CaY<sub>2</sub>Po<sub>4</sub> [P2/c], hydrogen interstitial (H<sub>i</sub>) by ML-r2SCAN with HSE06 band edges (remark: further charges may be stable) → (1+/0) donor level above the valence band 0.45 eV
strontium aluminum arsenide (Sr<sub>2</sub>AlAs<sub>2</sub>) [Immm], (211) face by ML-DFT (r2SCAN) → surface energy per unit area 0.54 J/m^2
Fm-3m Co2FeAl(111) on I-42d CuAlS2(101) by ML-r2SCAN+rVV10 with HSE06 band edges (remark: this method failed a lab check) → barrier height Φ<sub>Bn</sub> 1.72 eV
BaLaZn<sub>4</sub> intermetallic [F-43m] by ML-DFT (r2SCAN) → predicted energy gap 0.00 eV
ZrNi/ZnO (000-1) metal-semiconductor junction by ML-r2SCAN with HSE06 band edges (remark: this method failed a lab check) → barrier height Φ<sub>Bn</sub> -0.09 eV
Ta3N [Pnma], (111) surface by ML-DFT (LDA) → surface energy per unit area 3.05 J/m^2
MoS<sub>2</sub> (0001) (P6<sub>3</sub>/mmc) deposited on AlAs (110) (F-43m), lattice match 2 by ML-r2SCAN+rVV10 with HSE06 band edges → valence band offset E<sub>v</sub>(MoS<sub>2</sub>) − E<sub>v</sub>(AlAs) 0.08 eV
Ge/Al0.3125Ga0.6875As on Ge(001) by ML-HSE06 + spin-orbit coupling (remark: this method failed a lab check) → valence band offset E<sub>v</sub>(Ge) − E<sub>v</sub>(Al<sub>0.3125</sub>Ga<sub>0.6875</sub>As) 0.74 eV
Pt<sub>3</sub>Ru/amorphous ZrO<sub>2</sub> interface by ML-DFT (r2SCAN) (remark: a learned potential made the glass) → unrelaxed work of adhesion 1.67 J/m^2
RbH<sub>2</sub>Cl [Pmmn] by ML-hybrid DFT (HSE06) → predicted energy gap 6.72 eV
Pbca HfO2(011) on Fm-3m NiO(100) by ML-r2SCAN+rVV10 with HSE06 band edges → valence band offset E<sub>v</sub>(HfO<sub>2</sub>) − E<sub>v</sub>(NiO) -1.19 eV
lithium copper gallium fluoride (Li<sub>2</sub>CuGaF<sub>7</sub>) [C2/c], neutral fluorine vacancy (V<sub>F</sub>), F-rich by ML-DFT (r2SCAN) → formation enthalpy 4.06 eV
LaOCl (001) (P4/nmm) deposited on Bi<sub>2</sub>O<sub>3</sub> (010) (P2<sub>1</sub>/c) by ML-r2SCAN+rVV10 with HSE06 band edges → valence band offset E<sub>v</sub>(LaOCl) − E<sub>v</sub>(Bi<sub>2</sub>O<sub>3</sub>) -1.76 eV
non-crystalline SiYNbON (23.7 at.% Si, 10.9 at.% Y, 3 at.% Nb, 44.3 at.% O and 18.1 at.% N) by ML-r2SCAN+rVV10 (remark: a learned potential made the glass) → volumetric mass density 3.74 g/cm3
AgMn on amorphous ZrO2 by ML-DFT (r2SCAN) (remark: a learned potential made the glass; this method failed a lab check) → effective work function 3.99 eV
calcium magnesium vanadium oxide (Ca<sub>4</sub>MgV<sub>3</sub>O<sub>12</sub>) [Im-3m] by ML-DFT (r2SCAN) → compression modulus 178 GPa
NbCr<sub>2</sub>/AlN (10-10) metal-semiconductor junction by ML-r2SCAN with HSE06 band edges (remark: this method failed a lab check) → barrier height Φ<sub>Bn</sub> 2.50 eV
MgCeHfPN5 [Fmmm], (011) surface by ML-DFT (r2SCAN) → surface energy per unit area 1.62 J/m^2
Hg<sub>0.125</sub>Mg<sub>0.875</sub>S/Ge heterojunction on Ge(001) by ML-HSE06 + spin-orbit coupling (remark: this method failed a lab check) → conduction band offset E<sub>c</sub>(Ge) − E<sub>c</sub>(Hg<sub>0.125</sub>Mg<sub>0.875</sub>S) -0.03 eV
zinc gallium telluride (Zn<sub>2</sub>Ga<sub>2</sub>Te<sub>3</sub>) [Pbcm] by ML-evGW0 → predicted energy gap 1.22 eV
LaTa/amorphous HfO<sub>2</sub> interface by ML-DFT (r2SCAN) (remark: a learned potential made the glass; this method failed a lab check) → effective work function 3.30 eV
Y<sub>5</sub>Al<sub>2</sub>Sn intermetallic [I4/mcm], (111) face by ML-RPBE → vacuum work function 3.18 eV
P-421m BaSe3(100) on P-3m1 Pr2O3(0001) by ML-r2SCAN+rVV10 with HSE06 band edges (remark: 4f levels left out) → valence band offset E<sub>v</sub>(BaSe<sub>3</sub>) − E<sub>v</sub>(Pr<sub>2</sub>O<sub>3</sub>) 1.29 eV
amorphous B82K18 oxide by ML-r2SCAN+rVV10 (remark: a learned potential made the glass) → volumetric mass density 2.09 g/cm3
CdTe (cadmium telluride) [P6<sub>3</sub>mc], arsenic interstitial (As<sub>i</sub>) by an ML model of the study of a defect (r2SCAN, against HSE06's band edges) (remark: further charges may be stable) → defect formation energy E<sub>f</sub> (E<sub>F</sub> at midgap, most favorable chemical potentials) 2.26 eV
aluminum indium gallium phosphide (Al<sub>3</sub>InGa<sub>2</sub>P<sub>6</sub>) [R3m] by ML-DFT (r2SCAN) → G 48.8 GPa
LuYO<sub>2</sub>(O<sub>2</sub>) [Cm], chlorine substitutional on oxygen (Cl<sub>O</sub>) by ML-DD-RSH-CAM (remark: further charges may be stable) → (0/1-) acceptor level above the valence band 3.82 eV
Zn<sub>3</sub>Ni/amorphous HfO<sub>2</sub> interface by ML-DFT (r2SCAN) (remark: a learned potential made the glass; this method failed a lab check) → effective work function 3.78 eV
palladium aluminum oxide (PdAlO<sub>4</sub>) [I4<sub>1</sub>md] by ML-DFT (r2SCAN) → G 102 GPa
face-centered cubic vanadium, dilute In solute by ML-DFT (r2SCAN) → solution enthalpy referenced to the pure solute element 0.17 eV
rubidium potassium arsenide (RbKAs) [P4/mbm], (110) face by ML-r2SCAN+rVV10 → vacuum work function 1.86 eV
B<sub>3</sub>C [Pnma], (001) face by ML-DFT (r2SCAN) → energy of fluorine adsorption with the regularized-restored SCAN (r²SCAN) functional -1.91 eV